crystal, space group, functional, predicted band-gap energy [eV]
orthorhombic Ce14Al3Cu7SiGe7, "Fmm2, no. 42", ML-r²SCAN, 0.00